# ML estimates for materials that may not exist (not simulated directly)

Formula  Space group  Theory  Result
NbSi$_{31}$  Cm  ML-DFT-r2SCAN  effective mass (holes) 0.91 mₑ
Ba18Sb9At2IBr6  Pmm2  ML-r2SCAN+rVV10  effective mass (holes) 0.96 mₑ
Ag$_3$Co$_3$O$_{12}$W$_2$  I2$_1$3  ML-r2SCAN+U  effective mass (holes) 11.3 mₑ
BiFe$_2$GdO$_6$  Pmc2$_1$  ML-DFT-r2SCAN  effective mass (holes) 1.85 mₑ
EuI$_8$K$_6$  Fm$\bar{3}$m  ML-r2SCAN+rVV10  effective mass (holes) 42 mₑ
C$_6$CaLi$_2$O$_4$S  Pbcm  ML-r2SCAN+rVV10  effective mass (holes) 2.30 mₑ
AgPdPt$_2$Rb$_3$S$_8$Sc$_2$  P2$_1$  ML-r2SCAN+rVV10, without spin-orbit coupling, averaged at 300 K, over all directions  ⟨m$_h$*⟩ 2.33 mₑ
NiO$_{12}$S$_3$Sn  P1  ML-DFT-r2SCAN  effective mass (holes) 15.4 mₑ
La3Sc4CrInO15  P-1  ML-DFT-r2SCAN  effective mass (holes) 4.1 mₑ
O$_4$PdW  P2$_1$/c  ML-DFT-r2SCAN  effective mass (holes) 1.83 mₑ
CrMg$_2$S$_8$Sc$_3$  R$\bar{3}$m  ML-DFT-r2SCAN  effective mass (holes) 1.68 mₑ
C$_{12}$H$_{16}$ONb$_2$  P$\bar{1}$  ML-r2SCAN+rVV10  effective mass (holes) 13.5 mₑ